Machine-learning estimates, not calculations

[ML-HSE06] 4H-SiC, Ti on Si's site next to interstitial Cr: binding energy (positive if they attract) (Ti_Si(0) + Cr_i(0) → Ti_Si–Cr_i(0)) = 1.13 eV